Source of all values: a machine-learned model estimating the named method's output, not calculations or measurements. Some random noise has been added.

What does ML-estimated r2SCAN give for the interface segregation energy of a single Co interstitial in the interfacial region of Tb<sub>2</sub>O<sub>3</sub>/Si(001) (remark: an idealized interface; a learned potential made the glass)? about -1.44 eV.
The ML-estimated r2SCAN number for the relaxed work of separation (cost per unit area of detaching the film, with the impurity on the more favourable face) of the Pb(111)-on-MoSi<sub>2</sub>(001) (molybdenum disilicide structure) interface carrying 9.8 atoms of O per square nanometre (remark: not checked against measurements) is 1.2 J m-2.
Entry for Sc(0001) in contact with In<sub>2</sub>O<sub>3</sub>(110) (bixbyite structure) across an interface containing 12.4 O atoms per square nanometre (remark: not checked against measurements): ML-estimated r2SCAN relaxed work of separation = 4.64 J m-2.
This section concerns the Cu(001)/ScB<sub>2</sub>(10-11) (aluminium diboride structure) junction incorporating H at an areal density of 11.9 nm^-2 (remark: this method has passed no lab check, and failed one on pairs that react), whose work of separation after relaxation in ML-estimated r²SCAN+rVV10 is 1.4 J m-2.
At the ML-estimated r2SCAN level, the bulk-to-interface segregation energy for C occupying one Si site sitting between the Mg film and the Si(001) surface (remark: an idealized interface) is -0.3 eV.
Next is the Ag(Ge)-Au(i) complex in zincblende Si0.5Ge0.5 (chemically ordered alloy), where ML-estimated HSE06 puts the complex binding energy (positive if bound) for neutral defects at 2.5 eV.
In the ML-estimated r2SCAN description of the Ag(111)/LaAlO<sub>3</sub>(10-14) (rhombohedral perovskite structure) junction incorporating 4.9e14 atoms/cm² of O (remark: not checked against measurements), the relaxed separation work (lower of the values for leaving the impurity on the film or on the substrate) is 1.4 J m-2.
The ML-estimated HSE06 data give the neutral complex binding energy for a defect pair in ML WS<sub>2</sub> with Mo at a site normally held by W next to the Ni adatom as 1.6 eV.
[ML-estimated r2SCAN] The bulk-to-interface segregation energy for HfNi<sub>2</sub>Si<sub>2</sub> on Si(111) with a single Hf interstitial at the interface (remark: an idealized interface) is about -3.5 eV.
For Li(110) on ZnO(10-10) (wurtzite structure) with 3.0 atoms of C per square nanometre where the two meet (remark: this method failed a lab check: a work of adhesion's change between two substrates), the relaxed separation work expected from ML-estimated r²SCAN+rVV10 is 1.85 J m-2.
The ML-estimated r2SCAN number for the segregation energy (minimum dopant energy over interface sites minus its energy within the semiconductor) of the Cu interstitial at the junction of ZrSi<sub>2</sub> (C49) and Ge(111) (remark: an idealized interface) is -1.7 eV.
Within the ML-estimated HSE06 approximation, the binding energy (positive if they attract) (between neutral defects) for a defect pair of interstitial Pd and a Se atom occupying a N lattice site in h-BN takes the value about 2.1 eV.
